Estimated by a model fitted to DFT

When CuZn (110) bonded to N-ended Ta2N (11−21) (ε-Fe2N type) is calculated with surrogate r²SCAN+rVV10 (remark: this method has passed no lab check, and failed one on pairs that react), the reversible work per unit area to separate the interface into two free surfaces is 2.02 J/m^2.
When Pd7Se2 (10-1) (P21/c) covered by LaRh2 (100) (Fd-3m) is calculated with surrogate r²SCAN+rVV10, the work per unit area to separate the interface into two free surfaces is 3.49 J/m^2.
We ran surrogate r²SCAN+rVV10 on Ti (0001) (P63/mmc) covered by NbGa3 (001) (I4/mmm) and found that its work per unit area to separate the interface into two free surfaces is 3.95 J/m^2.
When Er (10-10) (P63/mmc) covered by ZrSi (001) (Cmcm) is calculated with surrogate r²SCAN+rVV10, the work per unit area to separate the interface into two free surfaces is 2.71 J/m^2.